Surrogate-model predictions

ML-HSE06 predicts that the nearest-neighbour configuration of P occupying one C site and substitutional I on the Si site in 4H-SiC (remark: shallow levels aren't counted) has a location of ε(-1/-2) above the valence band edge of 3.14 eV.
ML-predicted HSE06 predicts that molybdenum replacing a hafnium atom paired with interstitial oxygen in monoclinic HfO2 (remark: shallow levels aren't counted) has a ε(+3/+2) above the valence band maximum of 0.43 eV.
ML-estimated HSE06 gives Hf replacing a Ga atom next to a Be_i interstitial in wurtzite GaN a E_B (neutral) of -0.18 eV.
ML-predicted HSE06 gives a vacant O site as a nearest neighbour of the Se_O substitutional defect in α-Al2O3 (remark: shallow levels aren't counted) a (+1/0) level measured from the valence band maximum of 4.2 eV.
ML-estimated HSE06 gives As on Ga's site next to Si on O's site in β-Ga2O3 (remark: shallow levels aren't counted) a thermodynamic -1/-2 level above the valence band of 3.89 eV.
ML-HSE06 predicts that the Co_Si–V_Si complex, q = 0 in Si [Fd-3m] (diamond-cubic) has an activation energy for migration of 1.25 eV.